This document contains no calculations or measurements, only machine-learned estimates of what each named method would give. Some random noise has been added.

Within estimated HSE06, the binding energy (positive if they attract) (between neutral defects) for the Fe_i–Y_Ge complex in diamond-cubic germanium comes to about 1.8 eV.
If you need the E_b (neutral pair from neutral constituents, energy cost of separating the pair) for a complex of substitutional Li on the Ge site and substitutional Re on the Si site in zinc-blende Si0.5Ge0.5 (compositionally ordered alloy), estimated HSE06 gives about 3.1 eV.
With exchange and correlation described by estimated HSE06, the pair binding energy for neutral defects (positive = bound) for a selenium-on-oxygen substitution neighboring a selenium-on-oxygen substitution (Se_O–Se_O) in ZnO (zinc(II) oxide) is about -0.6 eV.
Within estimated HSE06, the binding energy of the complex for neutral defects (energy cost of separating the pair) for a silicon dopant on an oxygen site adjacent to interstitial niobium in anatase TiO2 comes to about 0.3 eV.
Estimated HSE06 binding energy (positive if they attract) (between neutral defects) for a chlorine atom occupying an oxygen lattice site paired with a vanadium atom occupying a hafnium lattice site in zircon-type hafnium(IV) silicate: 2.5 eV.
According to estimated HSE06, the total binding energy (energy released on assembling the neutral cluster from isolated neutral defects) for the dopant-decorated vacancy AlZn2V in diamond-cubic Ge (Fd-3m) equals 2.4 eV.
The estimated r²SCAN result for the dopant segregation energy (positive if the dopant prefers the semiconductor interior to every interface site) of one Ta atom in an interstitial position at the buried interface of V3Ge (relaxed from COD 1538974)-covered SiGe(001) (remark: an idealized interface) is -3.2 eV.
Density functional theory with estimated r²SCAN puts the relaxed separation energy per unit area for S-terminated Ti2SC(0001) (211 MAX structure) coated with antimony(0001), with 2.8 atoms/nm² of B at the boundary (remark: not checked against measurements) at 0.1 J/m2.
Within the estimated HSE06 approximation, the E_bind (> 0 is attractive) for neutral pair from neutral constituents for interstitial C next to interstitial Co in zinc-blende AlAs (F-43m) takes the value 2.67 eV.
As for a pair made of a substitutional H impurity and a substitutional Ni impurity (HGe–NiGe) in Ge, the pairing energy (positive if bound) for neutral defects with estimated HSE06 comes out at 1.0 eV.
The short answer is that the estimated r²SCAN film-substrate work of separation (including relaxation, with the impurity remaining on the surface where it is more stable) for the palladium(111)/zirconia(210) (polar orthorhombic hafnia structure) junction incorporating 5.2 atoms of B per square nanometre (remark: not checked against measurements) is 1.4 J/m2.
Method: estimated r²SCAN; property: interfacial segregation energy; structure: Mn at an interstitial site at the zinc/silicon(001) interface (remark: an idealized interface); value: -1.4 eV.
For substitutional oxygen neighboring substitutional strontium in elemental silicon, the binding energy E<sub>b</sub> for neutral pair from neutral constituents (energy cost of separating the pair) expected from estimated HSE06 is 3.4 eV.
For the film-substrate work of separation (including relaxation, with the impurity remaining on the surface where it is more stable) for the interface between indium(101) and Al-terminated lithium aluminate (101) (γ-LiAlO2 structure) containing 3.6e14 atoms/cm² of P (remark: this method failed a lab check: a work of adhesion's change between two substrates), the estimated r2SCAN+rVV10 value is 1.3 J/m2.
Using estimated r²SCAN, we find that the work of separation (relaxed, with the impurity staying on whichever surface gives the lower energy) for the titanium nitride (001)/N-terminated tantalum nitride (10-12) (tungsten carbide structure) boundary decorated with 8.2 H atoms per square nanometre (remark: not checked against measurements) is about 0.75 J/m2.
In this work, the segregation energy (negative when the best interface site is more stable than a site inside the semiconductor) for an extra Li atom between lattice sites at the germanium(001) face beneath a layer of osmium diboride (relaxed from COD 1510804) (remark: an idealized interface) at the estimated r²SCAN level is about -0.7 eV.
For the Pt interstitial at the interface of silicon(001) with an overlayer of Hf2La2O7 (remark: an idealized interface; a learned potential made the glass), the segregation energy at the estimated r²SCAN level of theory is -0.4 eV.
